Machine-learning estimates, not calculations

Q: What does ML-HSE06 give for Hf on Si's site next to S on C's site in 4H-SiC in P63mc (remark: shallow levels aren't counted)?
A: The +2/+1 level below the conduction band minimum is 0.63 eV.

Q: What does surrogate HSE06 give for interstitial phosphorus diffusion in Al2O3 in R-3c (corundum, charge +1)?
A: The migration barrier is 2.03 eV.

Task: estimate the ML-HSE06 result for a nearest-neighbor pair of substitutional Ta on the Hf sublattice and substitutional P on the O sublattice in monoclinic HfO2.
Answer: binding energy of the pair in charge state -2 0.34 eV

Q: What does surrogate HSE06 give for a single Sn atom replacing Al and interstitial Cl on neighbouring sites in wurtzite AlN?
A: The binding energy (positive if they attract) (between neutral defects) is 2.35 eV.

Q: What does ML-HSE06 give for the Mn_i-Si_i pair in silicon?
A: The binding energy (positive if they attract) (Fermi level at the conduction band's bottom) is 2.33 eV.

Task: estimate the ML-predicted HSE06 result for the 1NN complex of the Ca_Ga substitutional defect with a single Si atom replacing Ga in β-Ga2O3.
Answer: binding energy of the neutral pair 3.98 eV

Task: estimate the ML-HSE06 result for one C atom in place of a host B atom adjacent to an extra Cl atom between lattice sites in h-BN in P63/mmc.
Answer: E_B (neutral) 2.55 eV

Q: What does surrogate HSE06 give for diffusing Mo interstitials carrying total charge +6 in In2O3 in Ia-3 (bixbyite)?
A: The kinetic barrier to long-range diffusion is 1.68 eV.

Task: estimate the estimated HSE06 result for Ga on the C sublattice and N substituting for C side by side in diamond.
Answer: binding energy with the Fermi level at the valence band's top 2.09 eV

Task: estimate the estimated HSE06 result for a complex of In on the Zr site and an Y atom occupying a Zr site in Hf0.5Zr0.5O2 in hafnia's polar orthorhombic form, with Hf and Zr in alternate (001) planes.
Answer: binding energy (positive if they attract) (In_Zr(+1) + Y_Zr(0) → In_Zr–Y_Zr(+1)) 0.84 eV

Q: What does ML-HSE06 give for As at a site normally held by Zn immediately neighbouring W on the In sublattice in InGaZnO4 in P2/m (an ordered alloy)?
A: The charge-neutral pair binding energy is -0.15 eV.

Task: estimate the ML-HSE06 result for the As_O-V_O pair in the +1 charge state in SiO2 in P3221 (α-quartz).
Answer: kinetic barrier to long-range diffusion 4.1 eV